Machine-learning estimates, not calculations

ML-predicted HSE06 gives gallium in place of one indium atom paired with a beryllium interstitial in bixbyite In2O3 a binding energy for all-neutral constituents of 0.4 eV.